Formula, Space group, Functional, max. phononic bandgap width [cm^-1]
SrZn₂P₂, "P3̄m1, no. 164", ML-DFT-r2SCAN, 24
Ca₂Nb₂O₇, "C2/m, no. 12", ML-DFT-r2SCAN, 139
Sr₁₂ZrSeO₁₆, "P4̄2₁m, no. 113", ML-DFT-r2SCAN, 26
MgSO₄, "P2₁/c, no. 14", ML-r2SCAN+U, 316
Ca₃Mn₂ZrO₉, "P6₃/mmc, no. 194", ML-r2SCAN+U, 67
CsC₄O₂N₂H₃S, "C2/m, no. 12", ML-DFT-r2SCAN, 1312
ordered Ca₀.₅Sr₀.₅SO₄, "P1̄, no. 2", ML-r2SCAN+U, 331
HfSn₂GeO₈, "I4̄2m, no. 121", ML-DFT-r2SCAN, 24
Ag₂Te₄O₁₁, "Pca2₁, no. 29", ML-DFT-r2SCAN, 23
Tl₂Sn₂Se₃, "C2/c, no. 15", ML-r2SCAN+rVV10, 4
ordered SrSe₀.₂₅S₀.₇₅, "R3̄m, no. 166", ML-r2SCAN+rVV10, 1
YLiTe₂O₈, "I4̄, no. 82", ML-DFT-r2SCAN, 172
Y2Ba2O5, P42/m, ML-DFT-r2SCAN, 14
Cr(LuF₄)F, "P4/nmm, no. 129", ML-r2SCAN+U, 21
Al(SeO3)F, P21/c, ML-DFT-r2SCAN, 34
Cs₂Ca₄Ni₃H₁₈, "P1̄, no. 2", ML-DFT-r2SCAN, 520
ordered ZnSnAs₁.₅P₀.₅, "Pc, no. 7", ML-DFT-r2SCAN, 48
FeTeO₄, "P2₁/c, no. 14", ML-r2SCAN+U, 28
Ag₂Sc₂TiS₆, "P3̄1m, no. 162", ML-DFT-r2SCAN, 0
BaAgSF, "P4/nmm, no. 129", ML-r2SCAN+rVV10, 4
SrSb₂, "Cmcm, no. 63", ML-DFT-r2SCAN, 4
LiMgPO₄, "Cmcm, no. 63", ML-r2SCAN+U, 260
Ca₂ZnSbN, "P2₁/m, no. 11", ML-r2SCAN+rVV10, 193
SrAg₂SiSe₂S₂, "C2, no. 5", ML-r2SCAN+rVV10, 114